Ba2SrGa6Pt2Au4 (space group Imma) / ML-r²SCAN / visible transmittance T_vis at a film thickness of 10 nm 30.1 %
Ca4Zn6GaSnGe8 (space group P4/mmm) / ML-r²SCAN / total solar absorptance of an opaque surface 38.1 %